Estimated by a model fitted to DFT

- trigonal NiTe$_2$(0001)/TiSi$_2$(021) [Cmcm]: ML-estimated r2SCAN+rVV10 ideal work of separation 1 J/m²
- cubic LaCd(110)/monoclinic Ta$_2$O$_5$(100): ML-estimated r2SCAN+rVV10 (remark: this method failed a lab check: work of separation) ideal work of separation 1.44 J/m²
- cubic NbIr$_3$(111)/tetragonal K$_2$HgO$_2$(001): ML-estimated r2SCAN+rVV10 (remark: this method failed a lab check: work of separation) ideal work of separation 0.56 J/m²
- P4/mbm Nb3Si2(110) on Fm-3m Pt(110): ML-estimated r2SCAN+rVV10 ideal work of separation 6.14 J/m²
- Pm-3m CsPbBr3(110) on Pnnm InS(100): ML-estimated r2SCAN+rVV10 ideal work of separation 0.16 J/m²
- hexagonal YCo$_5$(0001)/trigonal Ta$_2$C(0001): ML-estimated r2SCAN+rVV10 ideal work of separation 5.16 J/m²
- Tl(0001) on O-ended PtCoO2(01−11) (delafossite structure): ML-estimated r2SCAN+rVV10 (remark: this method has passed no lab check, and failed one on pairs that react) ideal work of separation 1.64 J/m²
- orthorhombic CrB$_4$(101)/orthorhombic MoO$_3$(100): ML-estimated r2SCAN+rVV10 (remark: this method failed a lab check: work of separation) ideal work of separation 1.79 J/m²